Machine-learning estimates for materials that may not exist

We ran ML-r2SCAN+rVV10 on amorphous Si63Co37 oxynitride with 26% N (remark: a learned potential made the glass) and found that its Young's modulus of elasticity is 103 GPa.

We ran ML-r2SCAN+rVV10 on melt-quenched amorphous Ge29Se53S18 (remark: a learned potential made the glass) and found that its Young's modulus of elasticity is 13.7 GPa.

When NaMgBO3 [P6_3/mmc] is calculated with ML-r2SCAN+U, the bulk elastic modulus is 107 GPa.

We ran ML-r2SCAN+rVV10 on melt-quenched amorphous 72.6SiO2–11.7Al2O3–15.6MgO (mol%) (remark: a learned potential made the glass) and found that its dens. is 2.48 g/cc.

We ran ML-r2SCAN on melt-quenched amorphous 96SiO2–4MgO (mol%) (remark: a learned potential made the glass) and found that its formation energy is -2.92 eV per atom.

We ran ML-r2SCAN on Cd6AsPCl6 [Pmm2] and found that its bulk elastic modulus is 26.3 GPa.

When YOCl [Pmn2_1] is calculated with ML-HSE06, the high-frequency dielectric constant is 3.44.

We ran ML-r2SCAN+rVV10 with HSE06 band edges on Ge2As2Te5(0001) (P-3m1) with a ZnTe(111)B (F-43m) overlayer and found that its valence band offset ΔE_v (positive if lower in Ge2As2Te5) is 0.30 eV.